Ba$_{7}$B$_{4}$Se$_{13}$ (C2/c, No. 15) was studied in ML-r2SCAN+rVV10, where its effective mass of holes equals 3.6 m₀.